Estimated by a model fitted to DFT

When a film of SrBi2O4(100) [C2/m] on Cu2CdSiTe4(103) [I-42m] is calculated with estimated r²SCAN+rVV10, the work of separation is 0.37 J/m².
We ran estimated r²SCAN+rVV10 on Pbcn Mo2C(010) on Pm-3m YbIn(100) and found that its work of separation is 2.98 J/m².
We ran estimated r²SCAN+rVV10 on a film of Rh(111) [Fm-3m] on BAs(110) [F-43m] (remark: this method failed a lab check: work of separation) and found that its work of separation is 3.48 J/m².
When a film of BN(100) [F-43m] on ZnAs(100) [Pbca] is calculated with estimated r²SCAN+rVV10, the work of separation is 1.18 J/m².
We ran estimated r²SCAN+rVV10 on a film of TbMg(100) [Pm-3m] on NiGe(001) [Pnma] and found that its work of separation is 3.14 J/m².
We ran estimated r²SCAN+rVV10 on a film of K2HgO2(001) [I4/mmm] on HgCdTe2(100) [P-4m2] [zincblende (110)] and found that its work of separation is 0.25 J/m².
We ran estimated r²SCAN+rVV10 on Au(001) on TiB(101) (FeB structure) (remark: this method has passed no lab check, and failed one on pairs that react) and found that its work of separation is 3.12 J/m².
When a film of Bi4O7(100) [P-1] on GaSe(0001) [P63/mmc] is calculated with estimated r²SCAN+rVV10, the work of separation is 0.22 J/m².